Au8HfMn5Ti6 [Pmmm, no. 47] by ML-r2SCAN meta-GGA -> bulk modulus 128 GPa
BaTe2O6 [Cmcm], K on Ba's site by an ML model of the study of a defect (r²SCAN, against HSE06's band edges, with one trapped carrier's self-interaction removed) (remark: further charges may be stable) -> defect formation energy at mid-gap under the most favorable growth conditions 0.34 eV
MoO6Sr2Zn [I4/m, no. 87], cerium-for-zinc substitution by ML-r²SCAN with HSE06 band edges (remark: further charges may be stable) -> (0/1+) thermodynamic transition level above the valence band edge 3.42 eV
Rb2AgAsSe4 [Fddd], (001) surface by ML-r²SCAN+rVV10 -> surface energy per unit area 0.22 J/m²
Cd3Se2Te [Fdd2, no. 43] by ML-r²SCAN+rVV10 -> rigidity modulus 14.0 GPa
Fe3O12Sc4Sn [Pmmn, no. 59] by ML-r²SCAN+U+rVV10 -> bulk modulus 192 GPa
Ta2O5-HfO2-ZrO2-TiO2 glass (molar ratio 30.7:45.8:13.1:10.5) by ML-r2SCAN meta-GGA (remark: a learned potential made the glass) -> ε_s 19.4
BaZn(CN2)2 [I-42d], N vacancy by ML-r²SCAN with HSE06 band edges (remark: further charges may be stable) -> acceptor ionization energy (1−/0) 3.57 eV
BeCa2F4O4S (011) surface [Amm2, no. 38], from the bulk band edges by ML-r2SCAN meta-GGA -> ionization energy 7.79 eV
GeMo2Te [R-3, no. 148] by ML-r2SCAN meta-GGA -> rigidity modulus 39.0 GPa
Cd4SSe3 (110) surface [Pmn21, no. 31], from the bulk band edges by ML-r²SCAN+rVV10 -> ionization energy 6.08 eV
amorphous Sb23Ge7Se70 by ML-r²SCAN with HSE06's shift (remark: a learned potential made the glass; this method failed a lab check) -> estimated optical gap E_opt from Tauc extrapolation 1.38 eV